formula, theory, remark, ΔVth [V]
amorphous SiO2/HfO2 with an oxide layer of 75% Bi and 25% Ho, ML-r²SCAN, a learned potential made the glass; this method failed a lab check; the HfO2 is largely crystalline, -0.638
"amorphous SiO2/HfO2 with an oxide layer of U, at 10.9×10¹⁴ cations/cm²", ML-r²SCAN, a learned potential made the glass; this method failed a lab check; the HfO2 is largely crystalline, -0.257
amorphous SiO2/HfO2 with an oxide layer of 75% Zr and 25% Pr, ML-r²SCAN, a learned potential made the glass; this method failed a lab check; the HfO2 is largely crystalline, -0.240
amorphous SiO2/HfO2 stack with an oxide layer whose cations are 50% phosphorus and 50% ytterbium at a combined areal density of 3.6×10¹⁴ cm⁻², ML-r²SCAN, a learned potential made the glass; this method failed a lab check; the HfO2 is largely crystalline, -0.230